Machine-learning estimates, not calculations

a TbAs(100)/Cu₃Al(021) stack was studied in ML-predicted r2SCAN+rVV10, where its ideal work of separation equals 1.8 J m-2.
Au(111)/FeB-type ZrSi(210) was studied in ML-predicted r2SCAN+rVV10 (remark: this method has passed no lab check, and failed one on pairs that react), where its ideal work of separation equals 2.52 J m-2.
a Tl(101̄0)/PbO(100) stack was studied in ML-predicted r2SCAN+rVV10 (remark: this method failed a lab check: work of separation), where its ideal work of separation equals 0.38 J m-2.
a HoTl(100)/CuGaO₂(011̄2) stack was studied in ML-predicted r2SCAN+rVV10 (remark: this method failed a lab check: work of separation), where its ideal work of separation equals 2.53 J m-2.
Within ML-predicted r2SCAN+rVV10, Fd-3m ZrW2(110) on P21/c LaTaO4(100) (remark: this method failed a lab check: work of separation) is found to have an ideal work of separation of 2.05 J m-2.
a Pd₃Sn(110)/CaGeN₂(001) stack was studied in ML-predicted r2SCAN+rVV10 (remark: this method failed a lab check: work of separation), where its ideal work of separation equals 2.16 J m-2.
Within ML-predicted r2SCAN+rVV10, a Na(100)/KHoS₂(101̄4) stack (remark: this method failed a lab check: work of separation) is found to have an ideal work of separation of 0.67 J m-2.
Within ML-predicted r2SCAN+rVV10, I41/amd Mo2N(001) on I4/m CsAgO(110) (remark: this method failed a lab check: work of separation) is found to have an ideal work of separation of 1.08 J m-2.